Machine-learning estimates, not calculations

surrogate r²SCAN+rVV10 gives a NiSb2 (010)/MnPd (110) stack a work of separation W_sep of 2.1 J/m².
surrogate r²SCAN+rVV10 predicts that a RuAl (110) coating on Ca-terminated orthorhombic perovskite-structured CaSnO3 (010) (remark: this method failed a lab check: a work of adhesion's change between two substrates) has a work of separation W_sep of 1.1 J/m².
surrogate r²SCAN+rVV10 predicts that a Ta2C (0001)/SrF2 (111) stack (remark: this method failed a lab check: work of separation) has a work of separation W_sep of 0.6 J/m².
surrogate r²SCAN+rVV10 gives a Ta5Si3 (110)/SiO2 (001) [I-42d] stack (remark: this method failed a lab check: work of separation) a work of separation W_sep of 2.7 J/m².
surrogate r²SCAN+rVV10 gives a La2GeI2 (0001)/NaLuS2 (10-14) stack a work of separation W_sep of 0.3 J/m².
surrogate r²SCAN+rVV10 predicts that a Hf5Ge3 (0001)/CdCl2 (0001) stack (remark: this method failed a lab check: work of separation) has a work of separation W_sep of 0.9 J/m².
surrogate r²SCAN+rVV10 gives a hexagonal NbN (10-11)/GeSe (100) stack (remark: this method failed a lab check: work of separation) a work of separation W_sep of 2.4 J/m².
surrogate r²SCAN+rVV10 gives Fm-3m DyH2(110) on Pm-3m CsCl(110) (remark: this method failed a lab check: work of separation) a work of separation W_sep of 0.3 J/m².
surrogate r²SCAN+rVV10 predicts that Pnnm FeP2(010) on R-3m RbYS2(10-14) has a work of separation W_sep of 0.5 J/m².
surrogate r²SCAN+rVV10 predicts that a TaN (10-10) [P-6m2]/InPS4 (100) stack (remark: this method failed a lab check: work of separation) has a work of separation W_sep of 0.3 J/m².
surrogate r²SCAN+rVV10 gives Pm-3m CoAl(100) on Fm-3m NaCl(100) (remark: this method failed a lab check: work of separation) a work of separation W_sep of 0.9 J/m².
surrogate r²SCAN+rVV10 predicts that P-3m1 ZrTe2(0001) on Fd-3m Fe3O4(111) has a work of separation W_sep of 0.9 J/m².
surrogate r²SCAN+rVV10 gives Ce(001) on N-ended Ta2N(0001) (ε-Fe2N structure) (remark: this method has passed no lab check, and failed one on pairs that react) a work of separation W_sep of 3.6 J/m².
surrogate r²SCAN+rVV10 gives Al3Sc(111) on ZrC(110) (rock salt structure) (remark: this method has passed no lab check, and failed one on pairs that react) a work of separation W_sep of 3.8 J/m².
surrogate r²SCAN+rVV10 gives a SrHg (110)/GaAs (110) stack (remark: this method failed a lab check: work of separation) a work of separation W_sep of 1.4 J/m².
surrogate r²SCAN+rVV10 predicts that a ZrPtGe (100)/Bi2S3 (100) stack (remark: this method failed a lab check: work of separation) has a work of separation W_sep of 2.6 J/m².